Values estimated by a neural network for known or invented materials (not first-principles results)

At the ML-r²SCAN level, C2 Mg1 Mn4 Ti1 [Pbcn] shows a lead of parallel spins over the best other order of -52 meV per magnetic atom.